Surrogate-model predictions

compound & system & method & remark & result \\
\hline
alpha-Al2O3 & nearest-neighbor pair of lithium substituting for aluminum and substitutional lithium on the aluminum sublattice & ML-predicted HSE06 & shallow levels aren't counted & location of ε(-2/-3) above the valence band edge 2.25 eV \\
bulk 2H-MoS2 & one N atom in place of a host S atom next to the Mo vacancy & ML-HSE06 & - & charge-conserving binding energy for N_S(-1) + v_Mo(-2) → N_S–v_Mo(-3) -0.59 eV \\